ML estimates for real and hypothetical materials (not first-principles results).

cubic MgCu$_2$(100) on orthorhombic BaTiO$_3$(100) by ML-r2SCAN+rVV10 with HSE06 band edges (remark: this method failed a lab check) => hole Schottky barrier 3.29 eV
EuCa3SiN4 in P63/m by ML-DFT-r2SCAN => J$_s$ 0.572 T
monoclinic Ga2 N4 Sr3 in #12 by ML-DFT-r2SCAN => Poisson ratio 0.260
monoclinic Ag1 Ga1 S1 Se1 in #9 by ML-DFT-r2SCAN => Frohlich constant for electrons 0.340
monoclinic KLiPO$_3$F·H$_2$O in #14 by ML-r2SCAN shifted to the HSE06 gap => predicted E$_{onset}$ − E$_g$ 0.847 eV
orthorhombic Ag6 Cd3 Ge1 S12 Si2 in #31, aluminum atom occupying a silicon lattice site by ML-r2SCAN with HSE06 band edges (remark: further charges may be stable) => (0/−1) thermodynamic transition level below the conduction band edge 1.88 eV
orthorhombic Al1 Fe1 Pd1 Sc1 in #47 by ML-DFT-r2SCAN => intensity reflection coefficient at 650 nm 57.4 %
monoclinic Cr1 Hf1 Te2 in #8 by ML-DFT-r2SCAN => resistivity scaling figure of merit ρλ for the best axis 39.2 ×10⁻¹⁶ Ω m²
amorphous Ti74O26 oxide by ML-r2SCAN+rVV10 (remark: a learned potential made the glass) => mean number of nearest neighbours around a cation 5.48
orthorhombic Co3 O11 V6 in #19 by ML-DFT-r2SCAN => polaron binding energy E$_{pol}$ (electron) 140 meV
Sc2TiAsN in P4/mmm by ML-DFT-r2SCAN => total density of states (TDOS) at E$_F$ 0.453 per eV per atom
cubic ordered Mg$_{0.375}$Zn$_{0.375}$Cd$_{0.25}$S in #199, evaluated at temperature T = 300 K by ML-DFT-r2SCAN => percent of heat-carrying phonon scattering due to four-phonon processes 9.9
BaAs8O14 in Pbam, (010) surface, from the bulk band edges by ML-DFT-r2SCAN => CBM depth below vacuum 2.72 eV
monoclinic Co2 Cu2 Si1 Zr3 in #11 by ML-DFT-r2SCAN => maximum phonon frequency 351 cm-1
tetragonal Br1 I1 K1 in #139 by ML-r2SCAN shifted to the HSE06 gap+SOC => long-wavelength Δn 1.25
Tl2AgYI6 in P-1 by ML-r2SCAN+U+rVV10 shifted to the HSE06 gap => predicted E$_{onset}$ − E$_g$ 0.266 eV